Learned estimates of DFT results for materials that may not exist

La6U3TeSe2 in C2/m, No. 12 by ML-r2SCAN+rVV10 -> spin-orbit-corrected formation energy per atom -0.92 eV atom⁻¹
KAgTe8Pd2Pb3 in Cmm2, No. 35 by ML-r2SCAN+rVV10 -> spin-orbit-corrected formation energy per atom -0.35 eV atom⁻¹
Y3GaCu2Ni3Sn6 in P-4m2, No. 115 by ML-r²SCAN -> spin-orbit-corrected formation energy per atom -0.44 eV atom⁻¹
titanium vanadium gold oxide (Ti2VAuO) in P4/mmm, No. 123 by ML-r²SCAN -> spin-orbit-corrected formation energy per atom -1.30 eV atom⁻¹
O2Pd5Bi3 in Cmc21, No. 36 by ML-r²SCAN -> spin-orbit-corrected formation energy per atom -0.39 eV atom⁻¹
Cu7Ti10S20 in Cm by ML-r2SCAN+rVV10 -> spin-orbit-corrected formation energy per atom -1.26 eV atom⁻¹
CaNpAlI4OF5 in P-1 by ML-r2SCAN+rVV10 -> spin-orbit-corrected formation energy per atom -2.67 eV atom⁻¹
Mn-Ag-Ir-Pt compound MnAgIrPt in P21, No. 4 by ML-r²SCAN -> spin-orbit-corrected formation energy per atom -0.18 eV atom⁻¹
Rb4SeS in C2/m, No. 12 by ML-r2SCAN+rVV10 -> spin-orbit-corrected formation energy per atom -1.21 eV atom⁻¹
Ca-Au-Sn compound Ca4AuSn in Pnma, No. 62 by ML-r²SCAN -> spin-orbit-corrected formation energy per atom -0.65 eV atom⁻¹
Ti-Ni-Al compound Ti6NiAl2 in P-62m, No. 189 by ML-r²SCAN -> spin-orbit-corrected formation energy per atom -0.32 eV atom⁻¹
Rb2Cu3OsO6 in C2/m by ML-r²SCAN -> spin-orbit-corrected formation energy per atom -1.07 eV atom⁻¹
Sc3Zn4Ni3Ag8B2 in P1, No. 1 by ML-r²SCAN -> spin-orbit-corrected formation energy per atom -0.17 eV atom⁻¹
La2P3Pd2B4 in Fmmm, No. 69 by ML-r²SCAN -> spin-orbit-corrected formation energy per atom -0.76 eV atom⁻¹
La-Pd compound LaPd in Cmcm, No. 63 by ML-r²SCAN -> spin-orbit-corrected formation energy per atom -0.87 eV atom⁻¹
hafnium copper antimonide (Hf2Cu2Sb) in Cmmm, No. 65 by ML-r²SCAN -> spin-orbit-corrected formation energy per atom -0.29 eV atom⁻¹